Within ML-hybrid DFT (HSE06), Rb2Na3Li2Al3F16 (Pm, monoclinic) is found to have a predicted E_g of 9.54 eV. a-HfO2–WO3–SiO2–Al2O3 (43.8 mol% HfO2, 42.7 mol% WO3, 9.4 mol% SiO2, 4.2 mol% Al2O3) was studied in ML-r²SCAN with HSE06's shift (remark: a learned potential made the glass; this method failed a lab check), where its predicted Tauc gap energy E_T equals 4.28 eV. Within ML-r²SCAN with HSE06's shift, amorphous Ti88Bi9Si3 oxide (remark: a learned potential made the glass; this method failed a lab check) is found to have a predicted Tauc gap energy E_T of 3.88 eV. Within ML-r²SCAN+rVV10, amorphous In18S6Se76 (remark: a learned potential made the glass) is found to have an elastic modulus of 19.9 GPa. A (101)-oriented surface of Ca2TiSnN4 (C2/m, monoclinic) was studied in ML-r²SCAN+rVV10, where its ionization potential (IP) equals 3.82 eV. A neutral O vacancy in MnTiO3 (R-3) (O-rich) was studied in ML-r²SCANh, where its ΔE_f equals 5.97 eV. Within ML-r²SCAN+rVV10, C14K14F2HgN2O (P-1, triclinic) is found to have an effective mass of holes of 8.3 mₑ. The (010) surface of Y2Zr3In16Cu21Pd9 (Imm2) was studied in ML-RPBE, where its DFT (RPBE) adsorption energy for H* equals -0.35 eV. Within ML-DFT (r2SCAN), Zr4Ge3Si (Pmm2, orthorhombic) is found to have a G-modulus of 81 GPa. Within ML-DFT (r2SCAN), BaBeSi2S6 (I4/mcm) (remark: without LO-TO splitting) is found to have a highest phonon wavenumber at q = 0 (without LO–TO splitting) of 655 1/cm. Within ML-DFT (r2SCAN), Pd2InGe (Pmmn, orthorhombic) is found to have a plasma frequency of 6.22 eV. Within ML-DFT (r2SCAN), K2Sr3MoH12 (I23) (remark: without LO-TO splitting) is found to have a highest phonon wavenumber at q = 0 (without LO–TO splitting) of 1612 1/cm.